Approximate values from a learned model for known or invented materials (not calculations):

Task: estimate the ML-r2SCAN meta-GGA result for V2WC3 (P6_3/mmc).
Answer: B_0 352 GPa

Q: What does ML-HSE06 hybrid DFT give for Cu2GeSiO6 (R-3m)?
A: The electronic part of the relative permittivity (ε_el) is 3.41.

Task: estimate the ML-r²SCAN+rVV10 with HSE06 band edges result for I41/a BaMoO4(112) on Pmn21 Cu2CdGeS4(110).
Answer: valence band lineup (film measured from the substrate) -2.99 eV

Q: What does ML-r2SCAN meta-GGA give for ScZrSe (Cmcm)?
A: The formation energy is -1.14 eV per atom.

Q: What does ML-r²SCAN+rVV10 give for Os(0001) on Y2O3(110) (bixbyite structure) (remark: this method failed a lab check)?
A: The interfacial cleavage energy is 1.46 J/m².

Q: What does ML-RPBE give for the LaRu2Ge2 (1 0 3) surface (I4/mmm)?
A: The RPBE adsorption energy of H is -0.40 eV.

Q: What does ML-r²SCAN+rVV10 give for Ni6Ag3Te8S4 (Cmmm) (remark: without LO-TO splitting)?
A: The highest-frequency Γ mode without LO–TO splitting is 358 cm-1.

Task: estimate the ML-r2SCAN meta-GGA result for WAsSi (F222).
Answer: Drude plasma frequency 2.51 eV

Q: What does ML-HSE06 + SOC give for the InAsP (P fraction 0.25)/InAlAs (In fraction 0.1875) heterojunction, strained to InP (001) (remark: this method failed a lab check)?
A: The conduction band lineup (second layer measured from the first layer) is 0.83 eV.

Q: What does ML-r²SCAN+U give for the CuSO4 (0 1 0) surface (Cmcm)?
A: The ionization potential (IP) is 8.37 eV.

Q: What does ML-r²SCAN+rVV10 give for cubic Fe (110) on an orthorhombic SrZrO3 (001) substrate (remark: this method failed a lab check)?
A: The work of separation (WoS) is 1.76 J/m².

Q: What does ML-r²SCAN+rVV10 give for the ZnMoB4C16N16 (01-11) surface (P-3m1)?
A: The surface energy σ is 0.27 J/m².